crystal, symmetry, theory, r2SCAN high-frequency relative permittivity
Mg₅BeS₆, C2/m, ML-DFT-r2SCAN, 5.19